Rough figures, taken from calculations and perturbed at random

At the approximate DFT-HSE06 level, a nearest-neighbor B(C)–N(C) pair in beta-SiC shows an association energy for B(C)^-1 + N(C)^+1 → (B(C)-N(C))^0 (positive = bound) of 0.29 eV. According to approximate DFT-HSE06, a nearest-neighbor Ti(Al)–Zn(Al) pair in alpha-Al2O3 has a (+1/0) level relative to the valence band maximum of -0.29 eV. At the approximate DFT-HSE06 level, a nearest-neighbor Lu(Hf)–Lu(Hf) pair in m-HfO2 (remark: the host may rearrange around Lu_Hf–Lu_Hf(0)) shows an association energy for neutral pair from neutral constituents (positive = bound) of 0.9 eV. At the approximate DFT-HSE06 level, a nearest-neighbor Au(Si)–Si(i) pair in diamond cubic Si (Fd-3m, No. 227) (remark: Au_Si–Si_i(+1) has rearranged away from the named sites) shows an association energy for Au(Si)^-1 + Si(i)^+2 → (Au(Si)-Si(i))^+1 (positive = bound) of 3.44 eV.